Approximate values from a learned model for known or invented materials (not simulated directly):

Ni2P deposited on CdZnTe2(001) was studied in ML-r²SCAN with HSE06 band edges (remark: this method failed a lab check), where its electron injection barrier equals 0.79 eV.

Ga0.25In0.75P/Al0.5In0.5As (substrate: InP(001)) was studied in ML-HSE06+SOC (remark: this method failed a lab check), where its valence band offset (In0.75Ga0.25P relative to In0.5Al0.5As) equals -0.09 eV.

Within ML-r²SCAN+rVV10 with HSE06 band edges, SiO2(10-11) [P3221] covered by CaWO4(001) [I41/a], fit 2 is found to have a valence band offset (CaWO4 relative to SiO2) of 0.31 eV.

Ca2FeAu (space group Pmc21) was studied in ML-r2SCAN meta-GGA, where its ΔE_f equals -0.28 eV atom⁻¹.